Surrogate-model predictions

{"formula": "Fd-3m LaRu2(100) on P63/mmc Lu(10-10)", "xc": "ML-predicted r2SCAN+rVV10", "ideal work of separation [J m-2]": 3.53}
{"formula": "Pd2Si(0001) (P-62m) on a CdCl2(0001) (R-3m) substrate", "xc": "ML-predicted r2SCAN+rVV10", "remark": "this method failed a lab check: work of separation", "ideal work of separation [J m-2]": 0.46}
{"formula": "Ta(110)/WO3(−101) (monoclinic tungsten trioxide type) interface", "xc": "ML-predicted r2SCAN+rVV10", "remark": "this method failed a lab check: a work of adhesion's change between two substrates", "ideal work of separation [J m-2]": 1.9}
{"formula": "MgI2(0001) (P-3m1) on a MnO2(110) (P42/mnm) substrate", "xc": "ML-predicted r2SCAN+rVV10", "ideal work of separation [J m-2]": 0.3}
{"formula": "LaCu2(0001) (P6/mmm) on a Ba2MgWO6(111) (Fm-3m) substrate", "xc": "ML-predicted r2SCAN+rVV10", "remark": "this method failed a lab check: work of separation", "ideal work of separation [J m-2]": 1.57}
{"formula": "Ta5B6(010) (Cmmm) on an Al(111) (Fm-3m) substrate", "xc": "ML-predicted r2SCAN+rVV10", "ideal work of separation [J m-2]": 3.59}
{"formula": "Fd-3m LaMg2(111) on Fm-3m HgPo(110)", "xc": "ML-predicted r2SCAN+rVV10", "ideal work of separation [J m-2]": 2.42}
{"formula": "NbAu2(11-20) (P6/mmm) on a RbCaF3(100) (Pm-3m) substrate", "xc": "ML-predicted r2SCAN+rVV10", "remark": "this method failed a lab check: work of separation", "ideal work of separation [J m-2]": 1.01}
{"formula": "MoN(10-10) (P63mc) on an AgCl(110) (Fm-3m) substrate", "xc": "ML-predicted r2SCAN+rVV10", "remark": "this method failed a lab check: work of separation", "ideal work of separation [J m-2]": 1.74}
{"formula": "RbLaSe2(10-14) (R-3m) on a Li2ZrF6(10-10) (P-31m) substrate", "xc": "ML-predicted r2SCAN+rVV10", "ideal work of separation [J m-2]": 0.52}
{"formula": "BaSiO3(001) (P212121) on a SiS2(100) (Ibam) substrate", "xc": "ML-predicted r2SCAN+rVV10", "ideal work of separation [J m-2]": 0.2}
{"formula": "Fm-3m Cu(111) on Im-3m W(100)", "xc": "ML-predicted r2SCAN+rVV10", "ideal work of separation [J m-2]": 4.06}
{"formula": "Ti3AlN(111) (Pm-3m) on a ZrH2(101) (I4/mmm) substrate", "xc": "ML-predicted r2SCAN+rVV10", "ideal work of separation [J m-2]": 3.1}
{"formula": "TlCl(110) (Pm-3m) on a B6O(0001) (R-3m) substrate", "xc": "ML-predicted r2SCAN+rVV10", "ideal work of separation [J m-2]": 0.95}
{"formula": "Ba(110)/Li2CO3(001) (zabuyelite type) interface", "xc": "ML-predicted r2SCAN+rVV10", "remark": "this method failed a lab check: a work of adhesion's change between two substrates", "ideal work of separation [J m-2]": 0.57}
{"formula": "Ru(10-10) (P63/mmc) on a TiGa3(001) (I4/mmm) substrate", "xc": "ML-predicted r2SCAN+rVV10", "ideal work of separation [J m-2]": 4.79}
{"formula": "Co2MnGa(110) (Fm-3m) on a PtSn2(111) (Fm-3m) substrate", "xc": "ML-predicted r2SCAN+rVV10", "ideal work of separation [J m-2]": 2.07}
{"formula": "SrCN2(11-20) (R-3m) on a SrAs(10-10) (P-62m) substrate", "xc": "ML-predicted r2SCAN+rVV10", "ideal work of separation [J m-2]": 0.79}
{"formula": "SrAg5(10-10) (P6/mmm) on a BaHI(001) (P4/nmm) substrate", "xc": "ML-predicted r2SCAN+rVV10", "remark": "this method failed a lab check: work of separation", "ideal work of separation [J m-2]": 0.37}
{"formula": "NiB(010) (Cmcm) on a Pb(100) (Fm-3m) substrate", "xc": "ML-predicted r2SCAN+rVV10", "ideal work of separation [J m-2]": 1.7}
{"formula": "Pd2B(010) (Pnnm) on a TaSi2(10-11) (P6422) substrate", "xc": "ML-predicted r2SCAN+rVV10", "ideal work of separation [J m-2]": 2.96}
{"formula": "SrNbO3(101) (Pnma) on an ErAs(100) (Fm-3m) substrate", "xc": "ML-predicted r2SCAN+rVV10", "ideal work of separation [J m-2]": 2.16}
{"formula": "Cmcm ZrSi2(010) on Pnma Ni2Ge(100)", "xc": "ML-predicted r2SCAN+rVV10", "ideal work of separation [J m-2]": 4.05}
{"formula": "Im-3m Ta(110) on P21/c Ca3WO6(010)", "xc": "ML-predicted r2SCAN+rVV10", "remark": "this method failed a lab check: work of separation", "ideal work of separation [J m-2]": 2.38}
{"formula": "RbTbSe2(10-11) (R-3m) on a MgGeN2(100) (Pna21) substrate", "xc": "ML-predicted r2SCAN+rVV10", "ideal work of separation [J m-2]": 0.67}
{"formula": "P4132 Ta3Al2C(100) on Cmc21 MoP2(010)", "xc": "ML-predicted r2SCAN+rVV10", "ideal work of separation [J m-2]": 3.01}
{"formula": "Y(0001)/Ta-terminated Ta2AlC(0001) (211 MAX type) interface", "xc": "ML-predicted r2SCAN+rVV10", "remark": "this method has passed no lab check, and failed one on pairs that react", "ideal work of separation [J m-2]": 3.42}
{"formula": "Li(100) (Im-3m) on a RbLaO2(10-14) (R-3m) substrate", "xc": "ML-predicted r2SCAN+rVV10", "remark": "this method failed a lab check: work of separation", "ideal work of separation [J m-2]": 0.51}
{"formula": "Cmmm BiTi8O7(010) on I41/amd YSi2(101)", "xc": "ML-predicted r2SCAN+rVV10", "ideal work of separation [J m-2]": 1.57}
{"formula": "ScRh3(110) (Pm-3m) on a CuBr(100) (F-43m) substrate", "xc": "ML-predicted r2SCAN+rVV10", "remark": "this method failed a lab check: work of separation", "ideal work of separation [J m-2]": 1.74}
{"formula": "Nb3Ge(100) (Pm-3n) on a Ba3Nb2O8(0001) (R-3m) substrate", "xc": "ML-predicted r2SCAN+rVV10", "remark": "this method failed a lab check: work of separation", "ideal work of separation [J m-2]": 1.14}
{"formula": "Bi(01-12) (R-3m) on a Mo5Si3(110) (I4/mcm) substrate", "xc": "ML-predicted r2SCAN+rVV10", "ideal work of separation [J m-2]": 2.19}